Wherever a method is named below, the value is a machine-learned estimate of what it would give, not a calculation or measurement. Some random noise has been added.

Evaluating the binding energy (energy released when two neutral defects form a neutral pair) for HfSiO4 (I41/amd) with interstitial B sitting right next to a single Sn atom replacing Hf with surrogate HSE06 gives 1.7 eV.
Here the binding energy (drop in energy from two distant neutral defects to one neutral pair) for a complex of an interstitial Pt atom and C at an interstitial site at nearest-neighbour separation in In2O3 (Ia-3) is given by surrogate HSE06 as 3.2 eV.
Turning to an extra Li atom between lattice sites adjacent to the Li-on-B substitution in cubic BN (remark: all defects neutral), the surrogate HSE06 defect-pair binding energy amounts to 5.4 eV.
For a single Sr atom replacing Ge with Br occupying one O site as its nearest neighbour in GeO2 (P42/mnm), surrogate HSE06 gives the pair stabilization energy (energy saved by combining two neutral defects into a neutral complex) as 3.30 eV.
For the Ni_i defect and H on the O sublattice side by side in quartz-type GeO2, the surrogate HSE06 neutral binding energy (referenced to the two isolated neutral defects, positive if pairing is favoured) is about 3.2 eV.
Turning to the nearest-neighbour configuration of the Te-on-P substitution and one O atom in an interstitial position in GaP (F-43m), the surrogate HSE06 neutral-pair binding energy (positive when the pair is more stable than its separate neutral parts) amounts to about 0.90 eV.
In surrogate HSE06, the association energy (energy released on pairing, with all species neutral) associated with an interstitial Pd atom and interstitial N on neighbouring sites in LaAlO3 is 4.1 eV.
